Machine-learning estimates, not calculations

ML-r²SCAN+rVV10 predicts that Fd-3m LiGa(110) on Pm-3m SrMg(100) has a work of separation W_sep of 1.32 J/m^2. ML-r²SCAN+rVV10 predicts that W(110) on Ca-ended CaZrO3(010) (orthorhombic perovskite structure) (remark: this method failed a lab check: a work of adhesion's change between two substrates) has a work of separation W_sep of 1.49 J/m^2. ML-r²SCAN+rVV10 gives hexagonal Hf5Si3 (10-10) with a cubic V3Ge (110) overlayer a work of separation W_sep of 4.65 J/m^2. ML-r²SCAN+rVV10 predicts that cubic La2O3 (110) with a cubic Pd3Sn (110) overlayer (remark: this method failed a lab check: work of separation) has a work of separation W_sep of 1.55 J/m^2. ML-r²SCAN+rVV10 predicts that tetragonal Sr2ZnN2 (001) with a tetragonal CuAlSe2 (101) overlayer has a work of separation W_sep of 0.63 J/m^2. ML-r²SCAN+rVV10 predicts that P41212 SiO2(100) on R-3c IrF3(10-14) has a work of separation W_sep of 2.54 J/m^2. ML-r²SCAN+rVV10 predicts that cubic HoHg (110) with an orthorhombic NiSi (111) overlayer has a work of separation W_sep of 3.06 J/m^2. ML-r²SCAN+rVV10 predicts that tetragonal WB (001) with a cubic Pd (111) overlayer has a work of separation W_sep of 4.33 J/m^2. ML-r²SCAN+rVV10 gives orthorhombic Ga (100) with a tetragonal SrGa4 (101) overlayer a work of separation W_sep of 1.34 J/m^2. ML-r²SCAN+rVV10 gives orthorhombic ScSi (001) with a tetragonal Nb3Si (110) overlayer a work of separation W_sep of 3.57 J/m^2. ML-r²SCAN+rVV10 gives tetragonal NbPd3 (001) with a hexagonal Tc (0001) overlayer a work of separation W_sep of 5.12 J/m^2. ML-r²SCAN+rVV10 predicts that R-3c IrF3(10-11) on P42/mnm ZnSb2O6(100) has a work of separation W_sep of 0.84 J/m^2. ML-r²SCAN+rVV10 gives tetragonal Cr5B3 (101) with a hexagonal NbB2 (0001) overlayer a work of separation W_sep of 5.76 J/m^2. ML-r²SCAN+rVV10 predicts that tetragonal ThOS (001) with a cubic RbF (100) overlayer has a work of separation W_sep of 0.35 J/m^2. ML-r²SCAN+rVV10 predicts that Pmmn RuB2(100) on Pm-3m TbHg(111) has a work of separation W_sep of 3.23 J/m^2. ML-r²SCAN+rVV10 gives P21 HfZrO4(001) [ferroelectric hafnia (100)] on Cmcm CsCuO(100) a work of separation W_sep of 1.11 J/m^2.